ML-r2SCAN meta-GGA predicts that amorphous tin potassium oxide (Sn0.74K0.26O1.61) (remark: a learned potential made the glass) has an ε(0) of 12.3.
ML-r2SCAN meta-GGA gives amorphous Zr60La40 oxynitride with 32% N (remark: a learned potential made the glass) an ε(0) of 27.0.
ML-r2SCAN meta-GGA gives amorphous zinc tin germanium oxide (Zn0.51Sn0.3Ge0.19O1.49) (remark: a learned potential made the glass) an ε(0) of 13.1.
ML-r2SCAN meta-GGA gives a-Si27.5Al13.5O26.6N32.5 (remark: a learned potential made the glass) an ε(0) of 7.8.
ML-r2SCAN meta-GGA predicts that a-Si-Se-Ge (28 at.% Se and 25 at.% Ge, balance Si) (remark: a learned potential made the glass) has an ε(0) of 13.6.
ML-r2SCAN meta-GGA gives a-Se-Ta-Te (24 at.% Ta and 15 at.% Te, balance Se) (remark: a learned potential made the glass) an ε(0) of 17.4.
ML-r2SCAN meta-GGA gives amorphous La67Zr33 oxide (remark: a learned potential made the glass) an ε(0) of 25.6.
ML-r2SCAN meta-GGA gives amorphous Si₀.₇Al₀.₃O₀.₆₂N₀.₈₂ (remark: a learned potential made the glass) an ε(0) of 7.8.
ML-r2SCAN meta-GGA predicts that amorphous lanthanum phosphorus oxide (La0.55P0.45O1.95) (remark: a learned potential made the glass) has an ε(0) of 14.4.
ML-r2SCAN meta-GGA gives amorphous tungsten magnesium silicon oxide (W0.51Mg0.33Si0.16O2.18) (remark: a learned potential made the glass) an ε(0) of 8.6.
ML-r2SCAN meta-GGA gives amorphous scandium yttrium lanthanum zirconium oxide (Sc0.4Y0.33La0.18Zr0.09O1.545) (remark: a learned potential made the glass) an ε(0) of 21.4.
ML-r2SCAN meta-GGA predicts that a-ITO (Sn:In = 86:14) (remark: a learned potential made the glass) has an ε(0) of 14.9.
ML-r2SCAN meta-GGA gives amorphous indium germanium titanium tantalum oxide (In0.38Ge0.28Ti0.27Ta0.07O1.845) (remark: a learned potential made the glass) an ε(0) of 15.6.
ML-r2SCAN meta-GGA predicts that amorphous zinc germanium tungsten aluminum oxide (Zn0.4Ge0.27W0.22Al0.11O1.765) (remark: a learned potential made the glass) has an ε(0) of 10.1.
ML-r2SCAN meta-GGA gives amorphous sodium silicon boron oxide (Na0.44Si0.38B0.18O1.25) (remark: a learned potential made the glass) an ε(0) of 5.62.
ML-r2SCAN meta-GGA gives a-SiC0.786 (density 2.389 g/cm³) (remark: a learned potential made the glass) an ε(0) of 13.1.